{"formula": "MoCa3N3", "sg": "P4/mmm, No. 123", "xc": "ML-DFT (r2SCAN)", "E_form [eV/atom]": -1.0}
{"formula": "BiGaNi2Ti2", "sg": "I-42d, No. 122", "xc": "ML-r2SCAN+rVV10", "E_form [eV/atom]": -0.5}
{"formula": "FeAl/GaN(0001) stack", "xc": "ML-r2SCAN with HSE06 band edges", "remark": "this method failed a lab check", "n-type barrier height [eV]": 0.6}
{"formula": "ReLa3O8", "sg": "Cmcm, No. 63", "xc": "ML-DFT (r2SCAN)", "hole effective mass m_p* [m_e]": 4}